Surrogate-model predictions

Task: estimate the ML-predicted r2SCAN+rVV10 result for ferroelectric orthorhombic HfO₂(110) on top of CdCN₂(01-12).
Answer: ideal work of separation 1.73 J m⁻²

Q: What does ML-predicted r2SCAN+rVV10 give for I4/mcm Ta2Ni(110) on Pnnm PtGe2(110)?
A: The ideal work of separation is 4.11 J m⁻².

Task: estimate the ML-predicted r2SCAN+rVV10 result for Mo(110) on top of AuSn(0001).
Answer: ideal work of separation 3.31 J m⁻²

Q: What does ML-predicted r2SCAN+rVV10 give for La₂O₂S(0001) on top of YF₃(101)?
A: The ideal work of separation is 0.89 J m⁻².